Surrogate-model predictions for known or invented materials (not calculations):

BaCr₂MgO₈ in P3̄m1, Ba interstitial (Baᵢ), defect formation energy minimized over growth conditions by ML-r2SCAN with HSE06 band edges (remark: further charges may be stable) -> defect formation energy with EF halfway between the VBM and CBM 1.98 eV
HO₈P₂RbZn₂ in P1̄, F on the O site (F_O), defect formation energy minimized over growth conditions by ML-r2SCAN with HSE06 band edges (remark: further charges may be stable) -> defect formation energy with EF halfway between the VBM and CBM 1.28 eV
Ca₁₃Ge₃O₁₁Sn₂ in P1, O on the Ge site (O_Ge), defect formation energy minimized over growth conditions by ML-r2SCAN+rVV10 with HSE06 band edges (remark: further charges may be stable) -> defect formation energy with EF halfway between the VBM and CBM 2.17 eV
As₃Ge₂I₂Mg₅P₅Si₃ in P1̄, vacancy on the P sublattice (V_P), defect formation energy minimized over growth conditions by ML-r2SCAN with HSE06 band edges (remark: further charges may be stable) -> defect formation energy with EF halfway between the VBM and CBM 2.23 eV
MgO₆Ta₂ in Pbcn, Re on the Ta site (Re_Ta), defect formation energy minimized over growth conditions by ML-r2SCAN with HSE06 band edges (remark: further charges may be stable) -> defect formation energy with EF halfway between the VBM and CBM 0.42 eV
Ca₃MnNa₂S₃Se₃ in C2/m, P on the S site (P_S), defect formation energy minimized over growth conditions by ML-r2SCAN+rVV10 with HSE06 band edges (remark: further charges may be stable) -> defect formation energy with EF halfway between the VBM and CBM 1.98 eV
BaCa₃Ge₁₀O₂₄ in R3, Al on the Ge site (Al_Ge), defect formation energy minimized over growth conditions by ML-r2SCAN with HSE06 band edges (remark: further charges may be stable) -> defect formation energy with EF halfway between the VBM and CBM 0.58 eV
CdO₆Sn₅ in C2/m, Sn interstitial (Snᵢ), defect formation energy minimized over growth conditions by ML-r2SCAN with HSE06 band edges (remark: further charges may be stable) -> defect formation energy with EF halfway between the VBM and CBM 2.88 eV
Mg2SiO4 in Pnma, Au on Si's site by an ML model of the study of a defect (r2SCAN, against HSE06's band edges) (remark: further charges may be stable) -> defect formation enthalpy at mid-gap EF under the growth conditions most favourable to the defect 4.11 eV
Rb2Ni3Se4 in Fddd, Se vacancy, in the growth that favours it most by ML-r2SCAN+rVV10 with HSE06 band edges (remark: further charges may be stable) -> defect formation energy with EF halfway between the VBM and CBM 1.49 eV
Ni4V2O9 in P21, interstitial V, in the growth that favours it most by ML-r2SCAN with HSE06 band edges (remark: further charges may be stable) -> defect formation energy with EF halfway between the VBM and CBM 1.10 eV
NaCuZrS3 in Cmcm, Mg on Cu's site, in the growth that favours it most by ML-r2SCAN with HSE06 band edges (remark: further charges may be stable) -> defect formation energy with EF halfway between the VBM and CBM 0.79 eV
Ga₄HgSb₄Te in R3m, H interstitial (Hᵢ) by an ML model of the study of a defect (r2SCAN, against HSE06's band edges) (remark: further charges may be stable) -> defect formation enthalpy at mid-gap EF under the growth conditions most favourable to the defect 1.64 eV
YAgO2 in R-3m, Hf on Y's site by an ML model of the study of a defect (r2SCAN, against HSE06's band edges, with one trapped carrier's self-interaction removed) (remark: further charges may be stable) -> defect formation enthalpy at mid-gap EF under the growth conditions most favourable to the defect 1.02 eV
CdCr2S4 in Fd-3m, interstitial H by an ML model of the study of a defect (r2SCAN+rVV10, against HSE06's band edges) (remark: further charges may be stable) -> defect formation enthalpy at mid-gap EF under the growth conditions most favourable to the defect 1.71 eV
Hf₃O₁₂Sc₄ in P31c, Hf on the Sc site (Hf_Sc), defect formation energy minimized over growth conditions by ML-r2SCAN with HSE06 band edges (remark: further charges may be stable) -> defect formation energy with EF halfway between the VBM and CBM -1.56 eV
Cu₂GeS₄Zn in I4̄2m, Zn on the Cu site (Zn_Cu), defect formation energy minimized over growth conditions by ML-r2SCAN with HSE06 band edges (remark: further charges may be stable) -> defect formation energy with EF halfway between the VBM and CBM 0.62 eV
Zn4Ta2O9 in P-3c1, Te on Ta's site by an ML model of the study of a defect (r2SCAN, against HSE06's band edges) (remark: further charges may be stable) -> defect formation enthalpy at mid-gap EF under the growth conditions most favourable to the defect 0.53 eV
Mg2Ni3O8 in C2/m, Mn on Ni's site by an ML model of the study of a defect (r2SCAN, against HSE06's band edges) (remark: further charges may be stable) -> defect formation enthalpy at mid-gap EF under the growth conditions most favourable to the defect -0.06 eV
In₄P₃Sb in Amm2, vacancy on the In sublattice (V_In), defect formation energy minimized over growth conditions by ML-r2SCAN+rVV10 with HSE06 band edges (remark: further charges may be stable) -> defect formation energy with EF halfway between the VBM and CBM 2.24 eV
CdSSe₄Zn₄ in Imm2, Cu on the Cd site (Cu_Cd) by an ML model of the study of a defect (r2SCAN, against HSE06's band edges, with one trapped carrier's self-interaction removed) (remark: further charges may be stable) -> defect formation enthalpy at mid-gap EF under the growth conditions most favourable to the defect 0.18 eV
Ba₄Ga₂O₇ in P2₁/c, H interstitial (Hᵢ), defect formation energy minimized over growth conditions by ML-r2SCAN with HSE06 band edges (remark: further charges may be stable) -> defect formation energy with EF halfway between the VBM and CBM 0.56 eV
K₄MgP₁₄ in P2/c, P interstitial (Pᵢ), defect formation energy minimized over growth conditions by ML-r2SCAN with HSE06 band edges (remark: further charges may be stable) -> defect formation energy with EF halfway between the VBM and CBM 1.55 eV
Ga₂GeMgP₄ in I4̄2m, Ga on the Mg site (Ga_Mg), defect formation energy minimized over growth conditions by ML-r2SCAN with HSE06 band edges (remark: further charges may be stable) -> defect formation energy with EF halfway between the VBM and CBM 0.10 eV